| crystal | symmetry | theory | isochoric specific heat at 298 K [J/(g K)] |
|---|---|---|---|
| AuInHfO5 | C2/c | ML-DFT (r2SCAN) | 0.271 |